Values estimated by a neural network for known or invented materials.

[ML-r2SCAN] strontium erbium zirconium oxide SrEr2Zr3O10 [#11]: hole effective mass mh* = 3.23 mₑ
[ML-r²SCAN with HSE06 band edges] SiGe(110)/ScGa2 interface (remark: this method failed a lab check): Schottky barrier height for electrons = 0.53 eV
[an ML model of the study of a defect (r²SCAN, against HSE06's band edges)] AlP [F-43m], interstitial H (remark: further charges may be stable): defect formation energy for a midgap Fermi level, minimized over the allowed atomic chemical potentials = 1.94 eV
[ML-r2SCAN] intermetallic Na23Ba6Ag [#225]: bare plasma frequency ωpl = 2.51 eV
[ML-r2SCAN] manganese aluminum germanide Mn4AlGe [#26]: bulk modulus B0 = 82 GPa
[ML-r²SCAN with HSE06 band edges] diamond(110)/PdH interface (remark: this method failed a lab check): Schottky barrier height for electrons = 4.17 eV
[ML-r2SCAN] Y3Se2In4 [C2/m]: predicted band gap Eg = 0.00 eV
[ML-r2SCAN] gadolinium gold oxide GdAuO3 [#57]: static dielectric constant κ = 13.6
[ML-r2SCAN] Sc2NiIn [Fm-3m]: intrinsic resistivity at 300 K = 29.9 micro-ohm cm
[ML-r2SCAN] melt-quenched amorphous tungsten zirconium titanium oxide (Zr/(W+Zr+Ti) = 0.28, Ti/(W+Zr+Ti) = 0.07) (remark: a learned potential made the glass): static relative permittivity = 12.5
[ML-HSE06] Sr4BiSbO(103) surface [#107], from the bulk band edges: VBM depth below vacuum = 2.42 eV
[ML-r2SCAN] magnesium rhodium palladium boride MgRhPd2B [#123]: bare plasma frequency ωpl = 1.63 eV
[ML-r2SCAN] intermetallic Ba6La23Cd(111) surface [#225]: surface energy = 0.58 J m⁻²
[ML-r²SCAN+rVV10] Pnma Pd3B(001) on Fm-3m HfC(100) (remark: this method failed a lab check): W_sep = 2.78 J m⁻²
[ML-r2SCAN] Ba4Ca2Ta2NbBi3O18 [#99], neutral vacancy on the O sublattice (VO), O-rich: formation energy = 3.61 eV
[ML-r²SCAN+rVV10] sodium lithium neptunium sulfide NaLiNpS3 [#11], at 300 K: lattice thermal conductivity κ_pure of isotopically pure material = 2.29 W m⁻¹ K⁻¹
[ML-r2SCAN] LaP5O14 [#53], La and P on each other's sites, charge: 0: antisite pair formation energy (nearby sites) = 5.42 eV
[ML-r²SCAN+rVV10] SbAsSe2O(001) surface [#129]: VBM depth below vacuum = 4.98 eV
[ML-HSE06+SOC] InAs0.1875P0.8125/Zn0.4375Cd0.3125Mg0.25S0.125Se0.875 on InP(001) (remark: this method failed a lab check): VBO (InAs0.1875P0.8125 − Zn0.4375Cd0.3125Mg0.25S0.125Se0.875) = 0.73 eV
[ML-r²SCAN+rVV10] melt-quenched amorphous hafnium silicon zirconium magnesium oxide (Si/(Hf+Si+Zr+Mg) = 0.26, Zr/(Hf+Si+Zr+Mg) = 0.19, Mg/(Hf+Si+Zr+Mg) = 0.08) (remark: a learned potential made the glass): E_form = -3.45 eV per atom
[ML-r2SCAN] SrNi2Zn3 [Cmcm]: rigidity modulus = 31.2 GPa
[ML-r²SCAN with HSE06 band edges] Cs3ClF6 [#86], vacancy on the F sublattice (VF) (remark: further charges may be stable): transition level ε(0/−) measured from the VBM = 3.63 eV
[ML-r²SCAN+rVV10] amorphous Zr36Zn26Ga25Al13 oxide (remark: a learned potential made the glass): density = 5.10 g/cm3
[ML-DD-RSH-CAM with spin-orbit coupling] Ba(N3)2 [#70]: predicted band gap Eg = 6.95 eV
[ML-PBEsol] Ta5Al3 [I4/mcm]: rigidity modulus = 85 GPa
[an ML model of the study of a defect (r²SCAN+rVV10, against HSE06's band edges)] SrAg2SiS4 [#23], Sb interstitial defect (Sb_i) (remark: further charges may be stable): defect formation energy for a midgap Fermi level, minimized over the allowed atomic chemical potentials = 2.14 eV
[ML-r²SCAN+U] manganese lanthanum fluoride MnLa2F8 [#6]: hole effective mass mh* = 20.2 mₑ
[ML-HSE06+SOC] In0.875Al0.125P/In0.25Ga0.75As heterostructure, pseudomorphic on GaAs0.5Sb0.5(001) (remark: this method failed a lab check): CBO (In0.25Ga0.75As − In0.875Al0.125P) = -0.42 eV
[ML-r²SCAN with HSE06 band edges] lanthanum cadmium sulfide La2CdS4 [#122], vacancy on the La sublattice (VLa) (remark: further charges may be stable): transition level ε(0/−) measured from the VBM = 0.73 eV
[ML-r²SCAN+rVV10] SrPdPtP2 [P21/c], (001) surface: work function = 3.73 eV
[ML-r²SCAN+U] CoNiP2O7 [#1], at 300 K: lattice thermal conductivity κ_pure of isotopically pure material = 3.7 W m⁻¹ K⁻¹
[ML-r²SCAN+rVV10] BaGa2GeTe6 [#1] (remark: without LO-TO splitting): top zone-centre optical mode = 245 1/cm